Surrogate-model predictions

surrogate r2SCAN+rVV10 run on Cmc21 WP2(010) on P6222 NbSi2(10-11) finished: work of separation = 2.2 J/m²